Machine-learning estimates, not calculations

estimated r²SCAN+rVV10 gives P4/mmm FePt(100) on Pm-3m LuPd(100) a work of separation of 4.24 J/m². estimated r²SCAN+rVV10 predicts that NbPd3 (001) [I4/mmm]/RhTe (10-10) [P63/mmc] has a work of separation of 3.29 J/m². estimated r²SCAN+rVV10 gives ZrW2 (110) [Fd-3m]/Au (111) [Fm-3m] a work of separation of 4.19 J/m². estimated r²SCAN+rVV10 predicts that NbN (10-11) [P-6m2]/Co (10-11) [P63/mmc] has a work of separation of 4.01 J/m². estimated r²SCAN+rVV10 gives MgPd (100) [Pm-3m]/Bi2Te2S (0001) [R-3m] (remark: this method failed a lab check: work of separation) a work of separation of 1.21 J/m². estimated r²SCAN+rVV10 predicts that YPt3 (111) [Pm-3m]/Cu (110) [Fm-3m] has a work of separation of 3.39 J/m². estimated r²SCAN+rVV10 predicts that P63/mcm Ti5Si3(10-10) on P2/c ScNbO4(110) (remark: this method failed a lab check: work of separation) has a work of separation of 2.99 J/m². estimated r²SCAN+rVV10 gives W (110) [Im-3m]/SnSe (100) [Pnma] (remark: this method failed a lab check: work of separation) a work of separation of 2.07 J/m². estimated r²SCAN+rVV10 gives Li (100) [Im-3m]/RhSi (100) [P213] a work of separation of 2.15 J/m². estimated r²SCAN+rVV10 gives Fe (110) [Im-3m]/Y2Si2O7 (010) [C2/m] (remark: this method failed a lab check: work of separation) a work of separation of 0.81 J/m². estimated r²SCAN+rVV10 gives the interface between Zn (0001) and MoN (10−11) (δ-MoN structure) (remark: this method has passed no lab check, and failed one on pairs that react) a work of separation of 2.16 J/m². estimated r²SCAN+rVV10 gives P4/mmm TiAl(101) on R-3m Sr3V2O8(01-12) (remark: this method failed a lab check: work of separation) a work of separation of 1.01 J/m². estimated r²SCAN+rVV10 predicts that Ti4O5 (001) [I4/m]/Ni3Se2 (10-11) [R32] has a work of separation of 1.63 J/m². estimated r²SCAN+rVV10 predicts that F-43m ScNiBi(110) on Pnnm RuSb2(010) has a work of separation of 1.81 J/m². estimated r²SCAN+rVV10 predicts that Cu3TaS4 (110) [P-43m]/Bi2SiO5 (110) [Cmc21] has a work of separation of 1 J/m². estimated r²SCAN+rVV10 predicts that NbIr (101) [P4/mmm]/ScAlN2 (110) [Pmc21] [wurtzite (10-10)] (remark: this method failed a lab check: work of separation) has a work of separation of 3.31 J/m². estimated r²SCAN+rVV10 predicts that TaN (100) [Fm-3m]/Ga2Te5 (101) [I4/m] (remark: this method failed a lab check: work of separation) has a work of separation of 1.06 J/m². estimated r²SCAN+rVV10 predicts that C (111) [Fd-3m]/CuCl (111)A [F-43m] has a work of separation of 1.05 J/m². estimated r²SCAN+rVV10 predicts that Pm-3m SmRh(110) on F-43m TiNiSn(110) (remark: this method failed a lab check: work of separation) has a work of separation of 3.03 J/m². estimated r²SCAN+rVV10 gives I-4 Cu2ZnSnS4(001) on R-3c LaAlO3(01-12) a work of separation of 1.49 J/m². estimated r²SCAN+rVV10 predicts that Co (100) [Fm-3m]/CoSi (110) [P213] has a work of separation of 3.9 J/m². estimated r²SCAN+rVV10 gives the interface between Ru (0001) and Na2O (110) (antifluorite structure) (remark: this method failed a lab check: a work of adhesion's change between two substrates) a work of separation of 1.24 J/m². estimated r²SCAN+rVV10 predicts that TiN (100) [Fm-3m]/Cu2ZnSiTe4 (001) [I-42m] (remark: this method failed a lab check: work of separation) has a work of separation of 1.01 J/m². estimated r²SCAN+rVV10 predicts that IrO2 (110) [P42/mnm]/Sm (0001) [P63/mmc] has a work of separation of 5.42 J/m².